Output of a DFT surrogate for possibly hypothetical materials:

amorphous As84La16 oxynitride with 16% N was studied in ML-DFT-r2SCAN (remark: a learned potential made the glass), where its formation energy E_f equals -1.88 eV atom⁻¹. Within ML-r2SCAN+rVV10, monoclinic HfZrO4(001) [ferroelectric hafnia (100)]/orthorhombic SrH2(001) (remark: this method failed a lab check) is found to have an interfacial work of separation of 1.47 J m-2. Within ML-DFT-r2SCAN, NbZn2Cd2Li3S8 (102) (space group P-4) is found to have an E_surf of 0.45 J m-2. the orthorhombic PtF4(010)/tetragonal Ba2ZnN2(001) heterojunction was studied in ML-r2SCAN+rVV10 with HSE06 band edges, where its valence band offset ΔE_v (positive if lower in the substrate) equals -1.75 eV. Within ML-r2SCAN+rVV10 with HSE06 band edges, the cubic KCl(100)/tetragonal CaMoO4(101) heterojunction, fit 2 is found to have a valence band offset ΔE_v (positive if lower in the substrate) of -0.16 eV. Within ML-DFT-r2SCAN, Ti3Cu5 (space group P-1) is found to have a predicted band gap of 0.00 eV. Within ML-DFT-r2SCAN, the Mg impurity in Mo at T = 500 K is found to have a free energy change per solute atom on segregation from the bulk to grain boundaries of -0.54 eV. Within ML-DFT-r2SCAN, Tl in hcp Co at 450 K is found to have a free energy change per solute atom on segregation from the bulk to grain boundaries of -0.84 eV. Within ML-DFT-r2SCAN, amorphous As53Al30Mg17 oxynitride with 10% N (remark: a learned potential made the glass) is found to have a predicted band gap E_g including band-tail states of 3.09 eV. Within ML-r2SCAN+rVV10, Ga2Sc4Y3Cs9Se18 (space group Pmm2) is found to have a predicted band gap of 1.50 eV. Within ML-r2SCAN+rVV10, WCu3Te4 (space group P-43m) is found to have an intraband plasma frequency of 1.78 eV. Within ML-DFT-r2SCAN, ZrNa2O3 (001) (space group C2/m) is found to have an E_vac − E_VBM of 3.62 eV.